# Predictions of a model fitted to DFT (not calculations)

amorphous Sn27In27Al24Cu22 oxide | ML-r2SCAN (remark: a learned potential made the glass) | static k value 14
glassy Si0.68Sc0.32O1.84 | ML-r2SCAN (remark: a learned potential made the glass) | static k value 7.0
amorphous Y65Al30Sn5 oxide | ML-r2SCAN (remark: a learned potential made the glass) | static k value 16
glassy Zn0.73W0.17Ge0.06Ga0.04O1.42 | ML-r2SCAN (remark: a learned potential made the glass) | static k value 13